Machine-learning estimates for materials that may not exist (not first-principles results)

Compound  Space group  Theory  Result
Li2Ag18SeCl18  No. 12  ML-r²SCAN  hole mass 1.17 m_e
LiGa6Si  Cmc21  ML-r²SCAN+rVV10  hole mass 0.320 m_e
K8Np3MoBr12Cl12  No. 174  ML-r²SCAN+U+rVV10  hole mass 16.6 m_e
K3RbBe4Br12  No. 8  ML-r²SCAN+rVV10  hole mass 5.1 m_e
RbLiTiF6  P21/c  ML-r²SCAN  hole mass 29.1 m_e
BaSr2CeSe7  No. 12  ML-r²SCAN+rVV10  hole mass 1.62 m_e
Rb2ReBr4F2  No. 161  ML-r²SCAN+rVV10  hole mass 5.2 m_e
CsSi2HBr10  No. 2  ML-r²SCAN+rVV10  hole mass 6.0 m_e
C38H8F20W2N2O8  No. 2  ML-r²SCAN+rVV10  hole mass 12.3 m_e
Si3Bi5P2S3O8  No. 148  ML-r²SCAN  hole mass 2.08 m_e
Cu2ZnF8  No. 14  ML-r²SCAN  hole mass 6.1 m_e
Pb2As2Te4S  No. 3  ML-r²SCAN+rVV10  hole mass 0.38 m_e
Mg2MnTe2Se  No. 194  ML-r²SCAN  hole mass 0.70 m_e
Co4InO8  No. 8  ML-r²SCAN+U  hole mass 5.0 m_e
Sr3Ni2IrO9  No. 5  ML-r²SCAN+U  hole mass 5.4 m_e
TlSn2KCl8  No. 2  ML-r²SCAN+U+rVV10  hole mass 2.14 m_e
C10H16N6O6  No. 1  ML-r²SCAN+rVV10  hole mass 9.6 m_e
SrFeSi2O6  No. 61  ML-r²SCAN+U  hole mass 36 m_e
Ca2GaGeBiSe7  P21/m  an ML model of a calculation of effective masses (r²SCAN on HSE06+D3's structure, without spin-orbit coupling)  mean hole mass 1.06 mₑ
NaCaNb2O6F  Imma  ML-r²SCAN  hole mass 2.74 m_e
potassium hexafluorozirconate  No. 71  ML-r²SCAN  hole mass 12.3 m_e
Cs2CeZnF8  No. 2  ML-r²SCAN+U  hole mass 8.7 m_e
YGaTeO6  C2/m  ML-r²SCAN  hole mass 5.0 m_e
KBi2AuTe4  No. 10  ML-r²SCAN  hole mass 0.50 m_e
Cu6Zn3As4S12  No. 1  ML-r²SCAN  hole mass 0.79 m_e
BaRaH4  No. 8  ML-HSE06 with spin-orbit coupling where it matters, averaged at 300 K, over all directions  mean hole mass in HSE06 0.85 mₑ
Cs2Rb3F5  No. 12  ML-r²SCAN  hole mass 5.5 m_e
P10H11AsTe  No. 2  ML-r²SCAN+rVV10  hole mass 2.81 m_e
C6H4BrHgNO2  C2/c  ML-r²SCAN+rVV10  hole mass 3.5 m_e
GdFe3O6  No. 14  ML-r²SCAN  hole mass 3.20 m_e
thorium nitride chloride  No. 216  ML-r²SCAN  hole mass 1.56 m_e
K3Au3I8  C2/c  ML-r²SCAN+rVV10  hole mass 0.83 m_e